# A fitted model's guesses for real and hypothetical materials (not simulated directly)

Compound	Space group	Method	Reflectance (650 nm) [%]
Au4SnBi	F-43m	ML-r²SCAN	59.0